These calculated values have been blurred a little, so none is exact

At the approximate HSE06 level, Al substituting for Hf immediately neighbouring a single Ti atom replacing Hf in monoclinic HfO2 in P21/c shows a pair binding energy at total charge -3 of -0.12 eV.